Estimates, from a fitted model

The ML-estimated high-frequency dielectric constant of Ta3F7 (Cmce) is 3.57.

The ML-estimated high-frequency dielectric constant of RbC3 is 2.21.

The ML-estimated high-frequency dielectric constant of As4Cs5ErGe is 5.8.

The ML-estimated high-frequency dielectric constant of Cu3LiO11V3 is 4.56.